# Values estimated by a neural network for real and hypothetical materials

## TlCu2Zn in P4/mmm, tetragonal
ML-DFT (r2SCAN) results
interband part of Im ε(ω) at a photon energy of 0.75 eV: 34.7